Estimates, from a fitted model

# ML-estimated direct gap E_g^d [electron volts]; ML-estimated total thermal conductivity [W/(m K)]
Pd₂MnS₄ (space group Fd3̄m) is 0.80, 3.3
ZrSb₂O₇ is 4.04, 9
K2AgBiBr5.2Cl0.8 is 2.88, 0.32
ScAgS₂ is 2.65, 1.4
Ga1.97Fe0.03O3 is 4.62, 11
SrCeAgSe₃ is 1.73, 1.0
NaTaI6 is 1.26, 0.59
In₆PbS₁₀ is 2.42, 1.1